Estimates for ideal, clean interfaces

crystal & functional & remark & result \\
\hline
SnO(001) (P4/nmm) grown on HfGeTe4(010) (Cmc2_1) & ML-predicted r²SCAN+rVV10 & - & separation work 0.24 J m-2 \\
NdOBr(001) (P4/nmm) grown on Sb2S3(100) (Pnma) & ML-predicted r²SCAN+rVV10 & - & separation work 0.18 J m-2 \\
Pm-3m BaSnO3(110) on Fm-3m Rb2Te(110) & ML-predicted r²SCAN+rVV10 & - & separation work 0.89 J m-2 \\
Nb3Al2C(110) (P4_132) grown on Cu(110) (Fm-3m) & ML-predicted r²SCAN+rVV10 & - & separation work 3.52 J m-2 \\
Ru2Si(001) (Pnma) grown on Nb3Sn(100) (Pm-3n) & ML-predicted r²SCAN+rVV10 & - & separation work 4.56 J m-2 \\
Pmmn Cu3Ge(001) on I41md NbP(001) & ML-predicted r²SCAN+rVV10 & - & separation work 3.54 J m-2 \\
RbCl(100) (Fm-3m) grown on GaN(100) (F-43m) & ML-predicted r²SCAN+rVV10 & - & separation work 1.03 J m-2 \\
Cr3C(010) (Pnma) grown on SrPd5(11-21) (P6/mmm) & ML-predicted r²SCAN+rVV10 & - & separation work 4.5 J m-2 \\
V(110) bonded to PbWO4(101) & ML-predicted r²SCAN+rVV10 & this method failed a lab check: a work of adhesion's change between two substrates & ideal work of separation (W_sep) 2.14 J m-2 \\
Co2AlSi2(0001) (P-3m1) grown on CuPN2(100) (I-42d) & ML-predicted r²SCAN+rVV10 & this method failed a lab check: work of separation & separation work 2.39 J m-2 \\
Nb3Sn(100) (Pm-3n) grown on GaAs(110) (F-43m) & ML-predicted r²SCAN+rVV10 & this method failed a lab check: work of separation & separation work 2.18 J m-2 \\
NbO(100) (Pm-3m) grown on LaSn3(100) (Pm-3m) & ML-predicted r²SCAN+rVV10 & - & separation work 2.69 J m-2 \\
Os(0001) on In2O3(0001) (corundum structure) & ML-predicted r²SCAN+rVV10 & this method failed a lab check: a work of adhesion's change between two substrates & ideal work of separation (W_sep) 1.26 J m-2 \\
W5Si3(100) (I4/mcm) grown on Ta3Al2C(100) (P4_132) & ML-predicted r²SCAN+rVV10 & - & separation work 3.64 J m-2 \\
TiO2(101) (P4_2/mnm) grown on Cs2O(0001) (R-3m) & ML-predicted r²SCAN+rVV10 & - & separation work 0.47 J m-2 \\
PbI2(0001) (P6_3mc) [4H polytype] grown on NiCl2(0001) (R-3m) & ML-predicted r²SCAN+rVV10 & - & separation work 0.18 J m-2 \\
Fm-3m Rh(111) on Fm-3m NbN(100) & ML-predicted r²SCAN+rVV10 & - & separation work 3.72 J m-2 \\
W2C(101) (Pbcn) grown on RbTmS2(0001) (R-3m) & ML-predicted r²SCAN+rVV10 & this method failed a lab check: work of separation & separation work 0.51 J m-2 \\
Al(111) bonded to NiGe(011) & ML-predicted r²SCAN+rVV10 & this method has passed no lab check, and failed one on pairs that react & ideal work of separation (W_sep) 1.96 J m-2 \\
Ti(0001) bonded to corundum-type Ga2O3(0001) & ML-predicted r²SCAN+rVV10 & this method failed a lab check: a work of adhesion's change between two substrates & ideal work of separation (W_sep) 3 J m-2 \\
ScNiSb(110) (F-43m) grown on LiAlSi(110) (F-43m) & ML-predicted r²SCAN+rVV10 & - & separation work 2.3 J m-2 \\
P63/mmc Zr(0001) on Pm-3m YAg(111) & ML-predicted r²SCAN+rVV10 & - & separation work 2.48 J m-2 \\
Mg(0001) bonded to KCl(110) & ML-predicted r²SCAN+rVV10 & this method failed a lab check: a work of adhesion's change between two substrates & ideal work of separation (W_sep) 0.29 J m-2 \\
P-3m1 BaMg2As2(0001) on Fm-3m MgSe(100) & ML-predicted r²SCAN+rVV10 & - & separation work 0.69 J m-2 \\